Surrogate-model predictions

When the C_Ca-Lu_Ca pair in fluorite CaF2 is calculated with ML-estimated HSE06, the energy lowering upon pairing, C_Ca(+3) + Lu_Ca(+1) → C_Ca–Lu_Ca(+4) is -0.58 eV. We ran ML-predicted HSE06 on a complex of Ba at a Zr site and Lu replacing a Zr atom in monoclinic ZrO2 and found that its association energy for Ba_Zr(+1) + Lu_Zr(-1) → Ba_Zr–Lu_Zr(0) is 0.51 eV.